ML estimates for possibly hypothetical materials:

ML-r2SCAN predicts that AlBaFGe (P3_112) (300 K) has a lattice thermal conductivity without isotope scattering of 4.4 W/m·K.
ML-r2SCAN predicts that Gd4GeO8 (Pnma) (temperature: 300) has a r2SCAN-BTE orientationally averaged lattice thermal conductivity at 300 K in the isotopically pure limit of 2.66 W/m·K.
ML-r2SCAN predicts that Ca2S6SbSc (P2_1/c) has a r2SCAN-BTE orientationally averaged lattice thermal conductivity at 300 K in the isotopically pure limit of 2.29 W/m·K.
ML-r2SCAN gives BeO6SiW (P312) (300 K) a lattice thermal conductivity without isotope scattering of 14.8 W/m·K.
ML-r2SCAN+rVV10 gives F8Mn2SnSr (I-4) a r2SCAN-BTE orientationally averaged lattice thermal conductivity at 300 K in the isotopically pure limit of 1.01 W/m·K.
ML-r2SCAN gives aluminium selenite (Al2(SeO3)3) (P-1) (300 K) a lattice thermal conductivity without isotope scattering of 5.6 W/m·K.
ML-r2SCAN+rVV10 gives Ag2GeSrTe4 (I-4) (temperature: 300) a r2SCAN-BTE orientationally averaged lattice thermal conductivity at 300 K in the isotopically pure limit of 0.266 W/m·K.
ML-r2SCAN gives CsGaP2 (Pm) (temperature: 300) a r2SCAN-BTE orientationally averaged lattice thermal conductivity at 300 K in the isotopically pure limit of 2.05 W/m·K.
ML-r2SCAN gives Eu5At2H3I3F2 (P21/c) (at 300 K) a lattice thermal conductivity without isotope scattering of 0.86 W/m·K.
ML-r2SCAN+rVV10 gives dithallium triselenide (Tl2Se3) (Cmc2_1) (300 K) a lattice thermal conductivity without isotope scattering of 0.36 W/m·K.
ML-r2SCAN predicts that CaCrO6Pb (P312) (300 K) has a lattice thermal conductivity without isotope scattering of 3.5 W/m·K.
ML-r2SCAN+U predicts that stannic sulfite (Sn(SO3)2) (P2_1/c) (300 K) has a lattice thermal conductivity without isotope scattering of 2.27 W/m·K.
ML-r2SCAN gives AsFMnSr (P4/nmm) (300 K) a lattice thermal conductivity without isotope scattering of 6.7 W/m·K.
ML-r2SCAN gives AsCe2Na2O10P (P-1) (300 K) a lattice thermal conductivity without isotope scattering of 1.40 W/m·K.
ML-r2SCAN predicts that GaInO8ReRu (P-1) (300 K) has a lattice thermal conductivity without isotope scattering of 10.4 W/m·K.
ML-r2SCAN predicts that CaNaP7Sn2 (P6_3/mmc) (300 K) has a lattice thermal conductivity without isotope scattering of 2.71 W/m·K.
ML-r2SCAN predicts that YAgS2O8 (I-4) (at 300 K) has a lattice thermal conductivity without isotope scattering of 2.18 W/m·K.
ML-r2SCAN gives AgAsBa (P6_3/mmc) (300 K) a lattice thermal conductivity without isotope scattering of 2.94 W/m·K.
ML-r2SCAN+rVV10 predicts that MoSeO (Ibam) has a r2SCAN-BTE orientationally averaged lattice thermal conductivity at 300 K in the isotopically pure limit of 37 W/m·K.
ML-r2SCAN gives barium dihydride (BaH2) (Pnma) a r2SCAN-BTE orientationally averaged lattice thermal conductivity at 300 K in the isotopically pure limit of 5.6 W/m·K.
ML-r2SCAN+rVV10 gives Na2S4Sn3 (Ibam) (300 K) a lattice thermal conductivity without isotope scattering of 0.84 W/m·K.
ML-r2SCAN predicts that BrCdO8PaTa2 (P6_3mc) has a r2SCAN-BTE orientationally averaged lattice thermal conductivity at 300 K in the isotopically pure limit of 2.16 W/m·K.
ML-r2SCAN predicts that Na4PbGe2S6 (C2) (at 300 K) has a lattice thermal conductivity without isotope scattering of 0.85 W/m·K.
ML-r2SCAN+rVV10 predicts that CsCuS3Si (P2/c) (300 K) has a lattice thermal conductivity without isotope scattering of 0.84 W/m·K.